Surrogate-model predictions

1. TmAu(100) [Pm-3m] deposited on TiRe(110) [Pm-3m]: ML-predicted r2SCAN+rVV10 interfacial work of separation 3.49 J m-2
2. CuS2(100) [Pa-3] deposited on CuAu(001) [P4/mmm]: ML-predicted r2SCAN+rVV10 interfacial work of separation 1.99 J m-2
3. Ru5Si3(010) [Pbam] deposited on BaTiO3(100) [P4mm]: ML-predicted r2SCAN+rVV10 (remark: this method failed a lab check: work of separation) interfacial work of separation 1.98 J m-2
4. V3S(100) [I-42m] deposited on IrO2(110) [P4_2/mnm]: ML-predicted r2SCAN+rVV10 interfacial work of separation 4.44 J m-2
5. I4/m Nb4N5(001) on P42/mnm IrO2(110): ML-predicted r2SCAN+rVV10 interfacial work of separation 3.14 J m-2
6. TaN(11-20) [P-6m2] deposited on PtAl(111) [P2_13]: ML-predicted r2SCAN+rVV10 interfacial work of separation 3.49 J m-2
7. P-4m2 AlInAs2(001) [zincblende (100)] on Fm-3m LiF(100): ML-predicted r2SCAN+rVV10 interfacial work of separation 0.36 J m-2
8. HoTl(100) [Pm-3m] deposited on BaI2(001) [Pnma]: ML-predicted r2SCAN+rVV10 (remark: this method failed a lab check: work of separation) interfacial work of separation 0.8 J m-2
9. Pm-3m FeRh(110) on Pm-3m RuAl(111): ML-predicted r2SCAN+rVV10 interfacial work of separation 4.35 J m-2
10. Ca(111) on C(0001) (graphite structure): ML-predicted r2SCAN+rVV10 (remark: this method failed its lab check) interfacial work of separation 0.73 J m-2
11. Cu(111) bonded to MoSi2(101): ML-predicted r2SCAN+rVV10 (remark: this method has passed no lab check, and failed one on pairs that react) interfacial work of separation 3.49 J m-2
12. Im-3m Li(110) on I41/amd Zr9S2(101): ML-predicted r2SCAN+rVV10 interfacial work of separation 1.72 J m-2